Calculated results with some random noise added

crystal & symmetry & system & theory & remark & result \\
\hline
quartz (SiO2) & P3221 & Si vacancy next to a Li atom at an interstitial site & approximate HSE06 & the host may rearrange around v_Si–Li_i(+1) & binding energy of the complex formed via v_Si(0) + Li_i(+1) → v_Si–Li_i(+1) -0.11 eV \\
monoclinic ZrO2 & - & complex of a Sc atom occupying a Zr site and Si replacing a Zr atom & approximate HSE06 & the host may rearrange around Sc_Zr–Si_Zr(+1) & binding energy for Sc_Zr(0) + Si_Zr(+1) → Sc_Zr–Si_Zr(+1) 0.04 eV \\
zinc-blende SiGe & - & vacancy of Ge next to interstitial O, an ordered alloy & approximate HSE06 & the host may rearrange around v_Ge–O_i(-1); v_Ge–O_i can rearrange into a lower defect & transition level below conduction band (0/-1) 0.51 eV \\
4H-SiC & - & first-neighbour pair formed by O substituting for C and the O-on-C substitution & approximate HSE06 & - & complex binding energy, O_C(+1) + O_C(+1) → O_C–O_C(+2) 1.41 eV \\
alpha-Al2O3 & R-3c & first-neighbour pair formed by a vacancy left by a missing Al atom and the Ga-on-Al substitution & approximate HSE06 & Ga_Al–v_Al(+2) can rearrange into a lower defect; Ga_Al–v_Al can rearrange into a lower defect; v_Al(+2) can rearrange into a lower defect; the host may rearrange around v_Al(+2); v_Al can rearrange into a lower defect & binding energy (positive if they attract) (Ga_Al(0) + v_Al(+2) → Ga_Al–v_Al(+2)) -0.36 eV \\
zinc-blende ZnTe & F4̄3m & interstitial vanadium diffusion, charge state +2, unpaired electrons: 3 & approximate hybrid DFT (HSE06) & The search reached its limit of time before it had tried every likely hop, so a lower path is likelier than usual & barrier to long-range migration in three dimensions 1.63 eV \\
fluorite CaF2 & - & O_F substitutional defect and La substituting for Ca on neighbouring sites & approximate HSE06 & the host may rearrange around La_Ca–O_F(-2) & (0/-2) level measured from the valence band maximum 9.16 eV \\
diamond & - & N-on-C substitution directly beside a vacancy on the C sublattice & approximate HSE06 & - & energy of the -1/-2 transition above the valence band top 5.6 eV \\
zinc-blende GaP & F-43m & nearest-neighbour configuration of a vacancy left by a missing Ga atom and substitutional Zn on the Ga site & approximate HSE06 & Zn_Ga–v_Ga(0) can rearrange into a lower defect; the host may rearrange around Zn_Ga–v_Ga(0); Zn_Ga–v_Ga can rearrange into a lower defect; v_Ga can rearrange into a lower defect & neutral binding energy 0.82 eV \\
wurtzite ZnO & - & Si_Zn substitution beside Ga substituting for Zn & approximate HSE06 & - & reaction energy gain for Ga_Zn(+1) + Si_Zn(+2) → Ga_Zn–Si_Zn(+3) -0.9 eV \\
wurtzite GaN & P63mc & Zn-on-Ga substitution next to In on the Ga sublattice & approximate HSE06 & - & binding energy (positive if they attract) (In_Ga(0) + Zn_Ga(-1) → In_Ga–Zn_Ga(-1)) -0.27 eV \\
beta-Si3N4 & - & Hf on the Si sublattice and C occupying one Si site side by side & approximate HSE06 & - & transition level above valence band (0/-1) 3.52 eV \\